Estimated by a model fitted to DFT

surrogate HSE gives a defect pair of Ti incorporated on the Hf sublattice and an interstitial H atom in o-HfO2 (Pca21, No. 29) (remark: shallow levels aren't counted) a transition level above valence band (-2/-3) of 5.26 eV.